Predictions of a model fitted to DFT for materials that may not exist (not calculations):

We ran ML-r²SCAN+U on NaMnF$_{4}$ (sodium manganese fluoride) in P2$_{1}$/c (remark: without LO-TO splitting) and found that its highest phonon wavenumber at q = 0 (without LO–TO splitting) is 623 cm^-1.